Predictions of a model fitted to DFT (not first-principles results).

ML-r2SCAN+rVV10 run on Hf2SiN4 (Pca2_1, No. 29), (120) surface plane finished: valence band maximum below the vacuum level = 5.0 eV